Estimates, from a fitted model

Columns: ML-estimated elastic constant C13 [GPa]; ML-estimated volume per atom [Å³]; ML-estimated Young's modulus [GPa]; ML-estimated linear thermal expansion coefficient [×10⁻⁶ K⁻¹]; ML-estimated highest optical phonon frequency [cm⁻¹]
O<sub>6</sub>Si<sub>2</sub>SrZn, 66 11.88 142 9.8 1073
NdSbS4, 32 24.1 53 12.5 386
H<sub>3</sub>K<sub>3</sub>TeZn, 11 24.0 27.1 30.8 1351
Cu<sub>3</sub>Mn<sub>2</sub>O<sub>7</sub>, 100 10.14 145 8.5 684
CeSn<sub>2</sub>Zr<sub>2</sub> [No. 139], 50 25.1 106 11.2 222
Ga2SiNi2Bi2O10, 73 11.96 138 8.6 949
MnSb0.1As0.9, 26 17.54 94 18.0 260
CoMn, 130 11.82 230 10.2 255
MgO<sub>4</sub>Rb<sub>6</sub>, 17 22.2 32.9 25.8 401
CdC2, 29 14.55 85 13.0 1696
ClO<sub>9</sub>PW<sub>2</sub>, 36 15.19 74 12.4 1255
RbY<sub>3</sub>, 12 43.4 23.3 21.4 153
Cu<sub>2</sub>O<sub>4</sub>Si, 80 10.56 143 9.2 955
CrSn3, 38 21.6 82 17.7 204
S<sub>4</sub>SiZn<sub>2</sub>, 39 20.4 74 8.6 537
KNiI3, 8 34.1 19.1 30.5 218